Surrogate-model predictions

compound & functional & remark & ideal work of separation [J/m2] \\
\hline
Sr$_{3}$SnO(100) (Pm$\bar{3}$m) deposited on Co$_{2}$MnGe(100) (Fm$\bar{3}$m) & estimated r2SCAN+rVV10 & - & 2.47 \\
Pt$_{2}$Ge$_{3}$(001) (Pnma) deposited on GaAs(110) (F$\bar{4}$3m) & estimated r2SCAN+rVV10 & this method failed a lab check: work of separation & 1.3 \\
HfGe$_{2}$(010) (Cmcm) deposited on Sr$_{2}$Sn(001) (Pnma) & estimated r2SCAN+rVV10 & this method failed a lab check: work of separation & 1.5 \\
P6/mmm NbB2(10-11) on P63/mmc Zn(0001) & estimated r2SCAN+rVV10 & - & 1.79 \\